Properties predicted by machine learning

We ran ML-r2SCAN with hybrid band edges on amorphous Mg<sub>0.9</sub>B<sub>0.1</sub>O<sub>1.05</sub> on GaN (remark: a learned potential made the glass; this method failed a lab check) and found that its electron barrier is 1.29 eV.

When amorphous Zn<sub>0.7</sub>Si<sub>0.3</sub>O<sub>0.95</sub>N<sub>0.24</sub> on 1L-WS<sub>2</sub> is calculated with ML-r2SCAN with hybrid band edges (remark: a learned potential made the glass; this method failed a lab check), the electron barrier is 0.85 eV.

We ran ML-r2SCAN with hybrid band edges on amorphous Zr<sub>0.6</sub>Ti<sub>0.4</sub>O<sub>2</sub> on 1L-WSe<sub>2</sub> (remark: a learned potential made the glass; this method failed a lab check) and found that its electron barrier is 0.35 eV.

We ran ML-r2SCAN with hybrid band edges on amorphous Nb<sub>0.9</sub>Hf<sub>0.1</sub>O<sub>2.4</sub> on 4H-SiC (remark: a learned potential made the glass; this method failed a lab check) and found that its electron barrier is -0.18 eV.

When amorphous Hf0.6Tm0.4O1.8 on monolayer WSe2 is calculated with ML-r2SCAN with hybrid band edges (remark: a learned potential made the glass; this method failed a lab check; 4f levels left out), the electron barrier is 2.02 eV.

When amorphous Hf<sub>0.6</sub>Sc<sub>0.4</sub>O<sub>1.8</sub> on GaN is calculated with ML-r2SCAN with hybrid band edges (remark: a learned potential made the glass; this method failed a lab check), the electron barrier is 1.82 eV.

We ran ML-r2SCAN with hybrid band edges on amorphous Al<sub>0.7</sub>Ca<sub>0.3</sub>O<sub>1.35</sub> on GaN (remark: a learned potential made the glass; this method failed a lab check) and found that its electron barrier is 2.23 eV.

We ran ML-r2SCAN with hybrid band edges on amorphous Al0.5Ga0.5O0.91N0.39 on GaAs (remark: a learned potential made the glass; this method failed a lab check) and found that its electron barrier is 0.66 eV.

When amorphous Sr<sub>0.9</sub>Sm<sub>0.1</sub>O<sub>1.05</sub> on Si is calculated with ML-r2SCAN with hybrid band edges (remark: a learned potential made the glass; this method failed a lab check; 4f levels left out), the electron barrier is 0.82 eV.

We ran ML-r2SCAN with hybrid band edges on amorphous Al2Sr2O5 on monolayer WS2 (remark: a learned potential made the glass; this method failed a lab check) and found that its electron barrier is 3.18 eV.

When amorphous GaO<sub>1.29</sub>N<sub>0.14</sub> on 1L-WSe<sub>2</sub> is calculated with ML-r2SCAN with hybrid band edges (remark: a learned potential made the glass; this method failed a lab check), the electron barrier is -0.70 eV.

When amorphous BeCaO<sub>2</sub> on 1L-WS<sub>2</sub> is calculated with ML-r2SCAN with hybrid band edges (remark: a learned potential made the glass; this method failed a lab check), the electron barrier is 3.39 eV.

We ran ML-r2SCAN with hybrid band edges, after melting in r2SCAN on amorphous La<sub>0.7</sub>Sr<sub>0.3</sub>O<sub>1.16</sub>N<sub>0.13</sub> on Si (remark: this method failed a lab check) and found that its electron barrier is 0.99 eV.

We ran ML-r2SCAN with hybrid band edges on amorphous Ta<sub>0.8</sub>Si<sub>0.2</sub>O<sub>1.46</sub>N<sub>0.63</sub> on InP (remark: a learned potential made the glass; this method failed a lab check) and found that its electron barrier is 1.52 eV.

We ran ML-r2SCAN with hybrid band edges on amorphous Ta0.9Ga0.1O2.4 on GaN (remark: a learned potential made the glass; this method failed a lab check) and found that its electron barrier is 1.31 eV.

When amorphous La<sub>2</sub>O<sub>3</sub> on Ga<sub>2</sub>AsP is calculated with ML-r2SCAN with hybrid band edges (remark: a learned potential made the glass; this method failed a lab check), the electron barrier is 1.48 eV.

When amorphous Y<sub>0.9</sub>B<sub>0.1</sub>O<sub>1.5</sub> on GaN is calculated with ML-r2SCAN with hybrid band edges (remark: a learned potential made the glass; this method failed a lab check), the electron barrier is 1.61 eV.

We ran ML-r2SCAN with hybrid band edges on amorphous Sr<sub>0.7</sub>Al<sub>0.3</sub>O<sub>0.84</sub>N<sub>0.21</sub> on InGaAs<sub>2</sub> (remark: a learned potential made the glass; this method failed a lab check) and found that its electron barrier is 1.79 eV.

We ran ML-r2SCAN with hybrid band edges on amorphous Hf<sub>0.8</sub>Zn<sub>0.2</sub>O<sub>1.1</sub>N<sub>0.47</sub> on InAlAs<sub>2</sub> (remark: a learned potential made the glass; this method failed a lab check) and found that its electron barrier is 1.22 eV.

When amorphous Nb<sub>0.7</sub>Mg<sub>0.3</sub>O<sub>2.05</sub> on GaN is calculated with ML-r2SCAN with hybrid band edges (remark: a learned potential made the glass; this method failed a lab check), the electron barrier is 1.04 eV.

When amorphous Si<sub>0.9</sub>B<sub>0.1</sub>O<sub>1.95</sub> on 4H-SiC is calculated with ML-r2SCAN with hybrid band edges (remark: a learned potential made the glass; this method failed a lab check), the electron barrier is 3.19 eV.

We ran ML-r2SCAN with hybrid band edges on amorphous Nb0.9Tb0.1O2.4 on Si (remark: a learned potential made the glass; this method failed a lab check; 4f levels left out) and found that its electron barrier is 0.25 eV.

When amorphous ZnO on In<sub>2</sub>AsP is calculated with ML-r2SCAN with hybrid band edges, after melting in r2SCAN (remark: this method failed a lab check), the electron barrier is 0.44 eV.

When amorphous Ga<sub>0.6</sub>Er<sub>0.4</sub>O<sub>1.5</sub> on GaN is calculated with ML-r2SCAN with hybrid band edges (remark: a learned potential made the glass; this method failed a lab check; 4f levels left out), the electron barrier is 0.82 eV.